Calculated results with some random noise added

[approximate HSE06] α-Al2O3, complex of a C_O substitution and Zn substituting for Al: binding energy (positive if they attract) (Fermi level at mid-gap) = -0.17 eV
[approximate HSE06] m-HfO2, interstitial N beside a S atom occupying an O site (remark: S_O–N_i(+8) may not be converged; S_O–N_i(+6) may not be converged; S_O–N_i can rearrange into a lower defect; a level of S_O–N_i may be missing): transition level above valence band (+8/+6) = 0.69 eV